Machine-learning estimates, not calculations

Formula	System	Theory	Remark	-2/-3 level relative to the VBM [eV]
monoclinic HfO2	Fe on Hf's site next to Y on Hf's site	ML-predicted HSE06	shallow levels aren't counted	3.67